# Neural-network predictions for real and hypothetical materials (not first-principles results)

[ML-r2SCAN+rVV10] F-43m SiGe(110) on P42/mnm SnO2(100): shortest interatomic distance across the interface = 1.64 Å
[ML-r2SCAN+rVV10] skutterudite IrSb3(110)/orthorhombic Sb2Se3(100) stack: shortest interatomic distance across the interface = 2.47 Å
[ML-r2SCAN+rVV10] α-W(110)/orthorhombic Ag3PS4(110) stack: shortest interatomic distance across the interface = 2.36 Å
[ML-r2SCAN+rVV10] triclinic In4Sn3O12(001)/double perovskite Ca3WO6(001) stack: shortest interatomic distance across the interface = 2.00 Å
[ML-r2SCAN+rVV10] tetragonal ZrS(001)/hexagonal AlN(11-20) stack: shortest interatomic distance across the interface = 2.31 Å
[ML-r2SCAN+rVV10] I-42d CdGeAs2(110) on Pm-3m YPd3(111): shortest interatomic distance across the interface = 2.41 Å
[ML-r2SCAN+rVV10] tetragonal Ti5Te4(110)/rhombohedral MgCN2(01-12) stack: shortest interatomic distance across the interface = 2.22 Å
[ML-r2SCAN+rVV10] P6/mmm SrAg5(0001) on I41md NbP(001): shortest interatomic distance across the interface = 2.73 Å
[ML-r2SCAN+rVV10] Fm-3m LaBi(100) on Im-3m V(100): shortest interatomic distance across the interface = 2.81 Å
[ML-r2SCAN+rVV10] monoclinic ZrSe3(101)/tetragonal PdSe(001) stack: shortest interatomic distance across the interface = 2.44 Å
[ML-r2SCAN+rVV10] cubic RuSi(110)/tetragonal CsAuCl3(112) stack: shortest interatomic distance across the interface = 2.10 Å
[ML-r2SCAN+rVV10] I41md TaP(103) on Fm-3m Cu(111), fit 2: shortest interatomic distance across the interface = 2.19 Å
[ML-r2SCAN+rVV10] hexagonal C(0001)/ReO3-type ScF3(110) stack: shortest interatomic distance across the interface = 2.97 Å
[ML-r2SCAN+rVV10] α-Al(100)/cubic CoSi2(111) stack: shortest interatomic distance across the interface = 2.38 Å
[ML-r2SCAN+rVV10] GaSe(0001) [P6_3/mmc]/orthorhombic Zn2SnO4(001) [spinel (100)] stack: shortest interatomic distance across the interface = 2.79 Å
[ML-r2SCAN+rVV10] tetragonal BiOCl(001)/cubic ScS(100) stack: shortest interatomic distance across the interface = 2.63 Å